ML-r2SCAN with HSE06 band edges predicts that Pb deposited on H-terminated diamond(111) (remark: this method failed a lab check) has an electron barrier of 4.85 eV. ML-r2SCAN with HSE06 band edges gives CuSe2 deposited on Ge(111) (remark: this method failed a lab check) an electron barrier of 0.43 eV. ML-r2SCAN with HSE06 band edges predicts that Ti5Si3 deposited on β-Ga2O3(010) (remark: this method failed a lab check) has an electron barrier of 0.17 eV. ML-r2SCAN with HSE06 band edges gives PdH deposited on Ge(110) (remark: this method failed a lab check) an electron barrier of 0.59 eV. ML-r2SCAN with HSE06 band edges predicts that BeCu deposited on AlN(0001) (remark: this method failed a lab check) has an electron barrier of 2.81 eV. ML-r2SCAN with HSE06 band edges predicts that YSi on AlGaN2(0001) (remark: this method failed a lab check) has an electron barrier of 0.84 eV. ML-r2SCAN with HSE06 band edges gives TaSn2 deposited on Si(111) (remark: this method failed a lab check) an electron barrier of 0.55 eV. ML-r2SCAN with HSE06 band edges gives Ag4Rh3 on GaN(000-1) (remark: this method failed a lab check) an electron barrier of 2.12 eV. ML-r2SCAN with HSE06 band edges predicts that ZrPd3 deposited on 6H-SiC(000-1) (remark: this method failed a lab check) has an electron barrier of 1.02 eV. ML-r2SCAN with HSE06 band edges gives Ta3Au on BeTe(110) (remark: this method failed a lab check) an electron barrier of 1.59 eV. ML-r2SCAN with HSE06 band edges gives Y5Sn3 on ZnO(10-10) (remark: this method failed a lab check) an electron barrier of -0.25 eV. ML-r2SCAN with HSE06 band edges predicts that ZrNi2Ga deposited on GaAs(110) (remark: this method failed a lab check) has an electron barrier of 0.48 eV. ML-r2SCAN with HSE06 band edges predicts that TiSb deposited on AlGaN2(000-1) (remark: this method failed a lab check) has an electron barrier of 1.09 eV. ML-r2SCAN with HSE06 band edges predicts that Hf3Rh5 on Si(110) (remark: this method failed a lab check) has an electron barrier of 0.58 eV. ML-r2SCAN with HSE06 band edges gives ZrPt3 deposited on GaN(10-10) (remark: this method failed a lab check) an electron barrier of 1.10 eV. ML-r2SCAN with HSE06 band edges predicts that V3Ir on 4H-SiC(000-1) (remark: this method failed a lab check) has an electron barrier of 1.40 eV. ML-r2SCAN with HSE06 band edges predicts that HfGa3 on AlN(000-1) (remark: this method failed a lab check) has an electron barrier of 2.34 eV. ML-r2SCAN with HSE06 band edges gives ScSb on ZnO(10-10) (remark: this method failed a lab check) an electron barrier of -0.28 eV. ML-r2SCAN with HSE06 band edges gives Gd3Si5 deposited on H-terminated diamond(111) (remark: this method failed a lab check; 4f levels left out) an electron barrier of 3.98 eV. ML-r2SCAN with HSE06 band edges gives Gd deposited on 3C-SiC(100) (remark: this method failed a lab check; 4f levels left out) an electron barrier of 0.43 eV. ML-r2SCAN with HSE06 band edges gives BeCu deposited on SiGe(110) (remark: this method failed a lab check) an electron barrier of 0.65 eV. ML-r2SCAN with HSE06 band edges gives Zr2Rh deposited on diamond(110) (remark: this method failed a lab check) an electron barrier of 4.38 eV. ML-r2SCAN with HSE06 band edges predicts that NiGe deposited on 4H-SiC(0001) (remark: this method failed a lab check) has an electron barrier of 1.45 eV. ML-r2SCAN with HSE06 band edges gives RhSb on AlN(0001) (remark: this method failed a lab check) an electron barrier of 2.20 eV. ML-r2SCAN with HSE06 band edges gives YGe deposited on AlAs(001) (remark: this method failed a lab check) an electron barrier of 0.53 eV. ML-r2SCAN with HSE06 band edges gives Be4B deposited on GaAs(100) (remark: this method failed a lab check) an electron barrier of 0.48 eV. ML-r2SCAN with HSE06 band edges gives ScGa2 deposited on CdS(000-1) (remark: this method failed a lab check) an electron barrier of 0.25 eV. ML-r2SCAN with HSE06 band edges predicts that TiIr3 on Si(001) (remark: this method failed a lab check) has an electron barrier of 0.55 eV. ML-r2SCAN with HSE06 band edges predicts that TaSn2 deposited on α-Ga2O3(0001) (remark: this method failed a lab check) has an electron barrier of 1.13 eV. ML-r2SCAN with HSE06 band edges predicts that LaZn4 deposited on In2AsP(001) (remark: this method failed a lab check) has an electron barrier of -0.27 eV. ML-r2SCAN with HSE06 band edges predicts that ZrIr2 on Si(111) (remark: this method failed a lab check) has an electron barrier of 0.53 eV. ML-r2SCAN with HSE06 band edges predicts that NbIr deposited on H-terminated diamond(110) (remark: this method failed a lab check) has an electron barrier of 4.71 eV.